Surrogate-model predictions

At the ML-estimated HSE06 level, the Nb_Hf substitutional defect paired with one Mg atom in place of a host Hf atom at nearest-neighbour distance in HfO2 (space group Pca21) (remark: shallow levels aren't counted) shows a transition level for -1/-2 relative to the VBM of 4.21 eV.